| formula | space group | theory | shear elastic modulus [GPa] |
|---|---|---|---|
| Lu3NY | Pm-3m | ML-r2SCAN | 55 |